# Properties predicted by machine learning for real and hypothetical materials (not calculations)

[ML-r²SCAN with HSE06's shift] amorphous As27Se37Te36 (remark: a learned potential made the glass; this method failed a lab check): estimated Tauc band gap = 0.94 eV
[ML-r²SCAN+rVV10] Nb5Te4(110) (I4/m)/BST50(100) (I4mm) [perovskite (110)] interface (remark: this method failed a lab check): work of separation = 0.76 J/m²
[ML-r2SCAN meta-GGA] interface between ZrPt and hafnium oxide (remark: a learned potential made the glass): work of separation with slabs frozen at the interface geometry = 3.28 J/m²
[ML-r²SCAN with HSE06 band edges] ScNi5 on top of cadmium sulfide (10-10) (remark: this method failed a lab check): electron barrier height = 0.03 eV